Within ML-r²SCAN+rVV10, a (100) slab of BaGa₂Sb₂ [P2₁/c, No. 14] (from the bulk band edges) is found to have an ionization potential of 3.61 eV.
Within ML-DFT (r2SCAN), a (100) slab of Cd₂SiTe₄ [I4̄, No. 82] (from the bulk band edges) is found to have an ionization potential of 5.64 eV.
Within ML-DFT (r2SCAN), a (101) slab of AgZn₂GaS₄ [I4̄2m, No. 121] (from the bulk band edges) is found to have an ionization potential of 6.05 eV.
Within ML-hybrid DFT (HSE06), a (001) slab of LuPO₄ [I4₁/a, No. 88] (from the bulk band edges) is found to have an ionization potential of 8.88 eV.
A (110) slab of Na₂SiSe₃ [Cmc2₁, No. 36] (from the bulk band edges) was studied in ML-hybrid DFT (HSE06), where its ionization potential equals 5.69 eV.
Within ML-hybrid DFT (HSE06), a (11̄0) slab of B₁₂H₁₀Br₃N₂Sb [P1̄, No. 2] (from the bulk band edges) is found to have an ionization potential of 6.20 eV.
The (100) surface of TiW2O4 [Fd-3m] (from the bulk band edges) was studied in ML-hybrid DFT (HSE06), where its ionization potential equals 4.32 eV.
Within ML-r²SCAN+U, a (112̄0) slab of Sc₂O₃ [R3̄c, No. 167] (from the bulk band edges) is found to have an ionization potential of 6.74 eV.
Within ML-DFT (r2SCAN), a (112) slab of Cs₂KAuO₂ [P4₂/mnm, No. 136] (from the bulk band edges) is found to have an ionization potential of 2.30 eV.
Within ML-hybrid DFT (HSE06), a (101) slab of Ca₄P₂O [I4/mmm, No. 139] (from the bulk band edges) is found to have an ionization potential of 2.94 eV.
A (001) slab of Mg₂WMoN₄ [Pmmn, No. 59] (from the bulk band edges) was studied in ML-hybrid DFT (HSE06), where its ionization potential equals 3.43 eV.
Within ML-DFT (r2SCAN), a (001) slab of Ba₃Sc₂O₆ [I4/mmm, No. 139] (from the bulk band edges) is found to have an ionization potential of 4.11 eV.
A (021) slab of Ba₃Tm₄Ti₂O₁₃ [C2, No. 5] (from the bulk band edges) was studied in ML-DFT (r2SCAN) (remark: 4f levels left out), where its ionization potential equals 5.34 eV.
Within ML-hybrid DFT (HSE06), a (101̄1) slab of AgScO₂ [P6₃/mmc, No. 194] (from the bulk band edges) is found to have an ionization potential of 4.65 eV.
Within ML-hybrid DFT (HSE06), a (100) slab of NaOsO₂F₂ [P2₁/c, No. 14] (from the bulk band edges) is found to have an ionization potential of 6.47 eV.
A (403̄) slab of AgMg₂GaTe₄ [C2/m, No. 12] (from the bulk band edges) was studied in ML-hybrid DFT (HSE06), where its ionization potential equals 5.62 eV.
A (100) slab of CuZnFe₄O₈ [C2/m, No. 12] (from the bulk band edges) was studied in ML-hybrid DFT (HSE06), where its ionization potential equals 7.12 eV.
The (001) surface of SnBi2F12 [P-1] (from the bulk band edges) was studied in ML-hybrid DFT (HSE06), where its ionization potential equals 10.92 eV.
A (100) slab of Cu₂ZnGeS₂Se₂ [C2, No. 5] (from the bulk band edges) was studied in ML-r²SCAN+rVV10, where its ionization potential equals 4.77 eV.
Within ML-r²SCAN+U, a (105) slab of La₂ScTaO₇ [Imma, No. 74] (from the bulk band edges) is found to have an ionization potential of 6.04 eV.
A (102) slab of C₁₀H₂₀O₆ [P2₁, No. 4] (from the bulk band edges) was studied in ML-DFT (r2SCAN), where its ionization potential equals 6.31 eV.
The (100) surface of Lu4O4S3 [Amm2] (from the bulk band edges) was studied in ML-hybrid DFT (HSE06), where its ionization potential equals 5.70 eV.
The (112) surface of Sr2VO4Cl [Pbcm] (from the bulk band edges) was studied in ML-hybrid DFT (HSE06), where its ionization potential equals 7.52 eV.
Within ML-r²SCAN+U, the (001) surface of CdCoV2O7 [P-1] (from the bulk band edges) is found to have an ionization potential of 6.87 eV.
Within ML-r²SCAN+rVV10, a (001) slab of C₁₄H₁₆Na₂F₆N₆O₈S₂ [C2/m, No. 12] (from the bulk band edges) is found to have an ionization potential of 5.99 eV.
A (101̄2) slab of Si₂BO₄N [P6₃/m, No. 176] (from the bulk band edges) was studied in ML-DFT (r2SCAN), where its ionization potential equals 8.09 eV.
Within ML-r²SCAN+rVV10, the (100) surface of Cd2YGaTe5 [Cmc21] (from the bulk band edges) is found to have an ionization potential of 5.26 eV.
The (10-12) surface of NiGe(SeO4)2 [P-3m1] (from the bulk band edges) was studied in ML-r²SCAN+U, where its ionization potential equals 8.29 eV.
The (001) surface of C15H13NO5S [P-1] (from the bulk band edges) was studied in ML-DFT (r2SCAN), where its ionization potential equals 5.58 eV.
A (100) slab of Pd₉O₄Br₁₀ [P4/n, No. 85] (from the bulk band edges) was studied in ML-r²SCAN+rVV10, where its ionization potential equals 6.16 eV.
A (201̄) slab of Rb₃Ca₂PaO₆ [C2/m, No. 12] (from the bulk band edges) was studied in ML-hybrid DFT (HSE06), where its ionization potential equals 3.65 eV.
A (100) slab of NiF₂ [P4₂/mnm, No. 136] (from the bulk band edges) was studied in ML-hybrid DFT (HSE06), where its ionization potential equals 9.58 eV.